The (010) surface of RbC6O3NH2At2 (space group P-1) (from the bulk band edges) was studied in ML-r2SCAN+rVV10, where its EA equals 3.55 eV.